# Neural-network predictions for materials that may not exist (not simulated directly)

With ML-r²SCAN+rVV10, we obtain for amorphous As57Se43 (remark: a learned potential made the glass) a density of 4.5 g/cm³.
With ML-r²SCAN+rVV10, we obtain for non-crystalline Ga7Ge67Se26 (remark: a learned potential made the glass) a density of 5.0 g/cm³.
Calculations on non-crystalline 92.5CaO–5.4Al2O3–2.2B2O3 (mol%) with ML-r²SCAN+rVV10 (remark: a learned potential made the glass) yield a density of 2.9 g/cm³.
Calculations on non-crystalline 59Al2O3–41Nb2O5 (mol%) with ML-r²SCAN+rVV10 (remark: a learned potential made the glass) yield a density of 4.0 g/cm³.
With ML-r2SCAN, we obtain for a-Ti64Al20Nb16 (remark: a learned potential made the glass) a density of 4.9 g/cm³.
Calculations on non-crystalline Sb27Si11Se53Te9 with ML-r²SCAN+rVV10 (remark: a learned potential made the glass) yield a density of 4.7 g/cm³.
Calculations on amorphous Hf61Y39 oxide with ML-r²SCAN+rVV10 (remark: a learned potential made the glass) yield a density of 7.9 g/cm³.
With ML-r²SCAN+rVV10, we obtain for non-crystalline 28.5Al2O3–55.6SiO2–11.9ZrO2–4B2O3 (mol%) (remark: a learned potential made the glass) a density of 2.8 g/cm³.
Calculations on non-crystalline Si0.7Al0.19B0.11O0.831N0.68 with ML-r²SCAN+rVV10 (remark: a learned potential made the glass) yield a density of 2.7 g/cm³.
Calculations on non-crystalline Ga60Te40 with ML-r²SCAN+rVV10 (remark: a learned potential made the glass) yield a density of 5.5 g/cm³.
With ML-r²SCAN+rVV10, we obtain for non-crystalline 60.5MgO–23.5Al2O3–16HfO2 (mol%) (remark: a learned potential made the glass) a density of 4.2 g/cm³.
Calculations on non-crystalline In30Sb3Se67 with ML-r²SCAN+rVV10 (remark: a learned potential made the glass) yield a density of 5.3 g/cm³.